These calculated values have been blurred a little, so none is exact

| Formula | Space group | System | Functional | Remark | Result |
|---|---|---|---|---|---|
| germanium | - | migration of the Sn interstitial, doubly positive | approximate r²SCAN | - | E_mig for 3D diffusion 1.36 eV |
| 4H-silicon carbide | P63mc | N dopant on a C site paired with the H interstitial | approximate HSE06 | - | E_bind (neutral pair from neutral constituents, positive if bound) 2.18 eV |
| alpha-alumina | - | F dopant on an O site paired with a Zr dopant on an Al site | approximate HSE06 | some electrons of F_O–Zr_Al(-3) may be the host's own | E(2-/3-) - E_VBM 7.93 eV |
| aluminum nitride | - | Ca dopant on an Al site paired with a Li dopant on an Al site | approximate HSE06 | the host may rearrange around Ca_Al–Li_Al(+2); the host may rearrange around Ca_Al–Li_Al(+1) | E(2+/1+) - E_VBM 0.33 eV |
| zinc-blende SiGe | - | C dopant on a Si site paired with a P dopant on a Si site, an ordered alloy | approximate HSE06 | C_Si–P_Si(+1) can rearrange into a lower defect; C_Si(0) can rearrange into a lower defect; P_Si(+1) can rearrange into a lower defect | E_bind (Fermi energy at mid-gap, positive if bound) -0.15 eV |
| bromellite (beryllium oxide) | - | B dopant on a Be site paired with a vacancy on the Be sublattice | approximate HSE06 | - | E_bind ((B_Be–V_Be)′ formed from B_Be^• + V_Be′′, positive if bound) 1.85 eV |
| monoclinic zirconia | - | N dopant on an O site paired with a N dopant on an O site | approximate HSE06 | - | E(3+/2+) - E_VBM 2.33 eV |
| CuAu-type InGaAs2 | - | Si dopant on an In site paired with a vacancy on the Ga sublattice, an ordered alloy | approximate HSE06 | Si_In–v_Ga can rearrange into a lower defect; v_Ga can rearrange into a lower defect | E_bind ((Si_In–V_Ga)′ formed from Si_In^• + V_Ga′′, positive if bound) 0.67 eV |